CoGeTeS6 (P42nm), neutral S vacancy, S-rich by ML-r²SCAN+U -> formation enthalpy 0.2 eV
orthorhombic SrCaTl(100) surface (Pnma) by ML-r2SCAN -> work function Φ 2.5 eV
triclinic Ni2MnGeO6 (P1), 300 K by ML-r²SCAN+U -> phonon thermal conductivity of the isotopically pure crystal 15 W m-1 K-1
Ru3Ba on amorphous HfO2 by ML-r2SCAN (remark: a learned potential made the glass; this method failed a lab check) -> effective work function 3.3 eV
rhombohedral Hf4ZnC2N(0001) surface (R-3m) by ML-r2SCAN -> surface formation energy 1.9 J m⁻²
monoclinic CuNiAs4O12 (C2) by ML-r²SCAN, quasi-harmonic to first order -> direction-averaged linear expansion coefficient α_L(300 K) computed with the r2SCAN functional 6 ×10⁻⁶ K⁻¹
tetragonal InGaSb2(100) [zincblende (110)]/cubic Cs2PtCl6(110) by ML-r²SCAN+rVV10 with HSE06 band edges -> hole barrier from InGaSb2 into Cs2PtCl6 2.7 eV
cubic Nb2WRe (Fm-3m) by ML-r2SCAN -> estimated band gap 0.0 eV